Rough figures, taken from calculations and perturbed at random.

The value we adopt for the approximate hybrid DFT (HSE06) pair binding energy ((B_Si-Mnᵢ) (q = 0) from B_Si (q = -1) + Mnᵢ (q = +1), energy released on pairing) of the Mn-B pair (Mnᵢ–B_Si) in c-Si is 0.45 eV.
Q: What is the approximate DFT (r2SCAN) metastable (3+/2+) thermodynamic transition level above the valence band edge for C on N's site next to Hf on Al's site in wurtzite AlN (P63mc)? A: about -0.41 eV.
The grain boundary segregation free energy obtained with approximate DFT (r2SCAN) for I in Mo at 600 K is -1.69 eV.
As for the F-As pair (Fᵢ–As_Si) in alpha-quartz SiO₂, the metastable (0/-) thermodynamic transition level below the conduction band edge with approximate hybrid DFT (HSE06) comes out at 2.01 eV.
In this work, the peak energy of the highest guest-atom jump for Vac_N-mediated P_N diffusion in wurtzite AlN (P6₃mc, 1+ charge state) at the approximate DFT (r2SCAN) level is about 3.39 eV.
This section concerns a SbI₃/SnS van der Waals heterostructure (remark: this method failed a lab check: barrier for holes), whose valence band offset ΔEv (positive if lower in SbI₃) in approximate r2SCAN+rVV10 with HSE06 band edges is about 1.0 eV.
Evaluating the energy to transfer the dopant from the GaN interior to the interface for substitutional Si on the Al or Ga site at the Al₀.₂₅Ga₀.₇₅N/GaN(0001) heterointerface (impurity sheet density 0.95×10¹⁴ cm⁻²) with approximate DFT (r2SCAN) gives about 0.01 eV.
Approximate DFT (r2SCAN) segregation energy at the most favorable site for Cu alloyed with Hg (T = 650 K): about -0.99 eV.
Going by approximate r2SCAN (VASP, relaxed, k points: 4), the energy of segregation from the bulk for the Ge-site B impurity in an a-Ti₀.₅₀(Si,Ge)0.50 film contacting Si₀.₅Ge₀.₅ (site 1 of sample 13, coordination shell of 5 Ti and 1 Ge) should be -0.1 eV.
For reference, the approximate DFT (r2SCAN) relative energy of the most stable configuration found at 2.52 Å separation (q = -1, closest pair set to zero) for the P-Mg pair (PC–MgC) in cubic diamond (C) is about -0.98 eV.
The entry for the F-Sb pair (Fᵢ–Sb_Si) in diamond cubic Si records the approximate hybrid DFT (HSE06) pair binding energy (neutral defects, energy released on pairing) as 1.64 eV.
The value we adopt for the approximate PBE0 (2+/+) thermodynamic transition level above the valence band edge of the N-Ca pair (NO–CaHf) in baddeleyite-type HfO₂ is 1.7 eV.
Here the energy to transfer the dopant from the GaAs interior to the interface for the Al₀.₅Ga₀.₅As/GaAs(001) heterojunction with an interfacial C_As defect (impurity sheet density 1.56×10¹⁴ cm⁻²) is given by approximate DFT (r2SCAN) as -0.20 eV.
What does approximate DFT (r2SCAN) give for the pair binding energy ((Vac_In-Hᵢ) (q = +1) from Vac_In (q = 0) + Hᵢ (q = +1), energy released on pairing) of the H-vacancy pair (Hᵢ–Vac_In) in InGaZnO₄ (P2/m, ordered alloy structure) (remark: the host may rearrange around v_In–H_i(+1); the host may rearrange around v_In(0))? about 1.59 eV.
If approximate DFT (r2SCAN) is used for the P-C pair (PSi–CSi) in β-Si₃N₄ (P6₃/m), the resulting (+/0) thermodynamic transition level above the valence band edge is about 1.99 eV.
The approximate hybrid DFT (HSE06) energy to transfer the dopant from the Si₀.₇₅Ge₀.₂₅ interior to the interface for the Cu interstitial at the interface between Si₀.₇₅Ge₀.₂₅ and the Si(110) substrate (impurity sheet density 1.19×10¹⁴ cm⁻²) (remark: the alloy is an ordered stand-in) is -0.08 eV.
